Estimated by a model fitted to DFT

Compound, Space group, Case, Functional, Result
4H-SiC, -, As_Si-Ti_C pair, ML-HSE06, binding energy associated with As_Si(+1) + Ti_C(0) → As_Si–Ti_C(+1) 0.68 eV
monoclinic HfO2, P21/c, nearest-neighbor pair of a Li interstitial and substitutional B on the Hf sublattice, ML-estimated HSE06, fixed-charge binding energy (q = +2) 1.07 eV